Compound, Space group, Case, Theory, Remark, Result
La₂ScTi₃Br₃O₉, C2/m, at 300 K, ML-DFT-r2SCAN, -, phonon thermal conductivity of the isotopically pure crystal 3.13 W/(m K)
Zn2TeSe, P-4m2, "Cu on Zn's site, in the growth that favours it most", ML-r²SCAN+rVV10 with HSE06 band edges, further charges may be stable, formation energy for EF in the middle of the band gap 0.12 eV
Y6WO12, Cc, -, ML-DFT-HSE06, without LO-TO splitting, highest-frequency Γ mode without LO–TO splitting 818 1/cm
Sc₂Hf₂ZrNi₃(312) surface, Cmcm, -, ML-DFT-r2SCAN, -, surface formation energy 1.76 J/m2
CaRh₂GeSi, P4/nmm, -, ML-DFT-r2SCAN, -, predicted E_gap 0.00 eV
Li₂SiO₃(011) surface, P2₁2₁2₁, from the bulk band edges, ML-DFT-HSE06, -, ionisation energy 7.26 eV
Cs₂PbCl₆(110) (Fm3̄m) deposited on As₂Se₃(010) (P2₁/c), -, -, ML-r²SCAN+rVV10, this method failed a lab check, work of separation W_sep 0.24 J/m2
Sr₅LaN₄, C2/m, -, ML-DFT-r2SCAN, -, predicted E_gap 0.00 eV
ZrSe₃(001) (P2₁/m) with a Sc₅Si₃(0001) (P6₃/mcm) overlayer, -, -, ML-r²SCAN+rVV10 with HSE06 band edges, this method failed a lab check, electron barrier height 0.05 eV
"interface of β-Ga₁.₇₅Al₀.₂₅O₃ with β-Ga₂O₃, (010) orientation, at the in-plane lattice constant of β-Al₁.₅In₀.₂₅Ga₀.₂₅O₃", -, -, an ML model of a dielectric-dependent hybrid + spin-orbit coupling, this method failed a lab check, band offset CBM(second layer) − CBM(first layer) -0.26 eV
Ge5N4, P3m1, -, ML-DFT-r2SCAN, -, bulk modulus B 83 GPa
CaO₂(001) (I4/mmm) deposited on Ag₂SeO₄(011) (Fddd), -, -, ML-r²SCAN+rVV10 with HSE06 band edges, -, band offset VBM(film) − VBM(substrate) -0.03 eV
Nb, P4̄2₁m, "V_Nb (q = 0) center, Nb-rich", ML-DFT-r2SCAN, -, E_form 2.87 eV
BiSb6Te6AsS6, C2, As vacancy, ML-r²SCAN+rVV10 with HSE06 band edges, further charges may be stable, (0/1+) thermodynamic transition level above the valence band edge 0.35 eV
Ni/6H-SiC(0001), -, -, ML-DFT-r2SCAN, -, interfacial energy per unit area (γ_int) 1.02 J/m2
MgGaH₅(101̄0) surface, P6₁, -, ML-r²SCAN+rVV10, -, ionisation energy 6.66 eV
MgTi₂NiF₁₂, P2₁, -, ML-DFT-r2SCAN, -, conduction-band effective mass 30 m_e
Ti5HI4Br5Cl2, Cc, -, ML-r²SCAN+U+rVV10, -, conduction-band effective mass 12.9 m_e
Ta₂Ir₂AlP, I4̄2d, -, ML-DFT-r2SCAN, -, electronic dielectric constant 17.9
a-SiO₂-Li₂O (molar ratio 89.5:10.5), -, -, ML-r²SCAN+rVV10, a learned potential made the glass, mass per unit volume 2.26 g cm⁻³
"interface of Ge₀.₅Si₀.₅ with Ge, (001) orientation, at the in-plane lattice constant of Al₀.₂₅Ga₀.₇₅As", -, -, ML-HSE06 + spin-orbit coupling, this method failed a lab check, band offset CBM(second layer) − CBM(first layer) 0.28 eV
"interface of Zn₀.₁₈₇₅Mg₀.₈₁₂₅S₀.₀₆₂₅Se₀.₉₃₇₅ with AlSb₀.₄₃₇₅As₀.₅₆₂₅, (110) orientation, at the in-plane lattice constant of InP", -, -, ML-HSE06 + spin-orbit coupling, this method failed a lab check, band offset CBM(second layer) − CBM(first layer) 0.21 eV
"interface of BiScO₃ with BiLu₀.₅Al₀.₅O₃, (001) orientation, at the in-plane lattice constant of BiScO₃", -, -, an ML model of a dielectric-dependent hybrid + spin-orbit coupling, this method failed a lab check, band offset CBM(second layer) − CBM(first layer) -0.19 eV
Sc₄Be₂SeS₇, Pm, -, ML-DFT-r2SCAN, -, conduction-band effective mass 0.84 m_e
Ca6Ag5Tl, Cmmm, (111) surface, ML-DFT-r2SCAN, -, work function 2.89 eV
Y₂RhPd₅, Pbam, -, ML-DFT-r2SCAN, -, plasma frequency 4.21 eV
Ga₁₄Pd₁₄PbO₅₀, P1̄, -, ML-DFT-PBEsol, -, formation enthalpy -1.15 eV atom⁻¹
LaAlO₃(0001) (R3̄c) with a Sr(0001) (P6₃/mmc) overlayer, -, -, ML-r²SCAN+rVV10 with HSE06 band edges, this method failed a lab check, electron barrier height 0.62 eV
V₃Co₅, Cmmm, -, ML-DFT-r2SCAN, -, formation enthalpy -0.05 eV atom⁻¹
Mg6Zn2Ni5B8Sb4Pd15, R-3m, -, ML-DFT-r2SCAN, -, modulus of rigidity 48.1 GPa
GeCr₂MnAl₂, P4mm, "V_Mn (q = 0) center, Mn-rich", ML-DFT-r2SCAN, -, E_form 0.95 eV
Os(0001) bonded to Al-terminated V₂AlC(0001), -, -, ML-r²SCAN+rVV10, this method failed a lab check, work of separation W_sep 4.85 J/m2